In place of calculations or measurements, all entries below give a machine-learned model's estimate of what the named method would yield. Some random noise has been added.

Here the E_bind (positive means attraction) for neutral defects for the (Ru_i–Ca_Al) defect complex in alpha-Al2O3 (R-3c) is given by ML-predicted HSE06 as 6.6 eV.
Checked the ML-predicted r2SCAN interfacial work of separation for Pd(001) bonded to RuO2(100) with 1/3 ML of Cl in between (remark: not checked against measurements) and got 0.3 J/m².
Turning to an interstitial vanadium atom next to an interstitial Co atom in rutile GeO2 (No. 136), the ML-predicted HSE06 binding energy (positive if they attract) (between neutral defects) amounts to 0.50 eV.
For the binding energy (positive if they attract) (between neutral defects) of Se on O's site next to interstitial Cu in wurtzite BeO (P63mc), ML-predicted HSE06 yields 0.0 eV.
ML-predicted HSE06 puts the pair binding energy (energy released on pairing) for neutral defects for the Cr-Cu pair (Cr_{i}–Cu_{i}) in diamond-cubic germanium (Fd-3m, No. 227) at 0.4 eV.
Modelling Y on Si's site next to interstitial C in zinc-blende SiGe (F-43m, an ordered alloy) with ML-predicted HSE06, one finds that the binding energy (positive if they attract) (between neutral defects) is 1.42 eV.
Property: segregation energy (energy change on moving the dopant from inside the semiconductor to its most stable interface site); system: one vanadium atom in an interstitial position at the boundary between Si(110) and a film of Ta2B (relaxed from COD 1511330) (remark: an idealized interface); ML-predicted r2SCAN value: -2.4 eV.
With ML-predicted r2SCAN, the interface segregation energy (lowest-energy interface site minus semiconductor bulk site) for a single Ti interstitial at the plane of contact between LaB6 (relaxed from COD 2104747) and Si(100) (remark: an idealized interface) is -1.72 eV.
